Provenance: each value below was estimated by a machine-learned model emulating the named method, and none was calculated or measured. Some random noise has been added.

Applied to the N_i defect at the Si(111) face beneath a layer of Sb (remark: an idealized interface), estimated r²SCAN gives the interfacial dopant segregation energy as -1.2 eV.
Entry for interstitial nickel at the ZrSi/Si(110) interface (remark: an idealized interface): estimated r²SCAN interface segregation energy = -1.72 eV.
For a system consisting of the zinc-on-Si substitution at the buried interface of Pb-covered Si(110) (remark: an idealized interface), the estimated r²SCAN energy of segregation (dopant at the optimal interface site minus dopant in the semiconductor) is -1.35 eV.
Note that the estimated r²SCAN bulk-to-interface segregation energy for an extra chlorine atom between lattice sites located at the Si(001)/Y5Sn3 boundary (remark: an idealized interface) is -4.4 eV.
